Estimates, from a fitted model

For each compound: ML-estimated band-gap energy [electron-volts]; ML-estimated optical dielectric constant; ML-estimated total thermal conductivity [W/(cm K)]; ML-estimated volume per atom [Å^3]
Ag2FeLuO4, 2.29 5.5 0.0330 13.77
Sr₂AgReO₆, 1.81 5.3 0.0141 13.86
CuIn₀.₂Al₀.₈Te₂, 1.78 7.9 0.0296 27.5
Ba₂.₄Ca₀.₆In₂O₆ (I4/mmm, no. 139), 3.16 3.94 0.0199 16.65
Cd₂SiS₄, 3.09 5.3 0.0160 22.5
Ba₆Ga₂S₁₁Sn, 2.78 4.95 0.0080 26.9
KSbP1.88In0.12S6, 2.66 5.5 0.0095 25.0
Ca₃Fe₂Br₂O₅, 2.03 4.40 0.0485 15.47
Rb₆HoAsC₃O₁₃, 4.97 2.52 0.0088 17.06
Fe₀.₀₄Mg₀.₉₆Te₆O₁₃, 3.28 4.77 0.0168 14.24
K₃Cu₂P₇O₂₁, 3.30 2.50 0.0283 13.84
K₂GaI₅, 2.45 3.68 0.00489 41.4
K₃AgMnBr₆, 3.65 3.20 0.00485 30.8
KYGeTe4, 1.07 7.5 0.0075 34.4
RbNb₂.₇Ta₀.₃Te₂O₁₂, 3.50 4.51 0.0127 15.15
NaTa₂SbSe₁₀, 1.21 8.1 0.0070 26.5
Al₀.₉Ga₁.₁CuO₄, 2.63 3.77 0.061 9.95
Ba₆Lu₂Ti₄O₁₇, 3.67 4.33 0.0182 14.75
RbCd₂CuTe₄, 0.83 8.5 0.0094 32.5
Co₂Ta₄O₁₁, 3.13 5.1 0.0364 11.46
KNa₆BiO₆, 2.49 3.04 0.0200 14.57
Cu1.24Ni0.76O, 1.37 7.2 0.152 11.35
Fe₁.₉₉Cu₀.₀₁O₃, 2.18 6.8 0.108 10.10
CsPb₀.₇₈Sn₀.₂₂I₃, 1.49 5.9 0.00251 46.4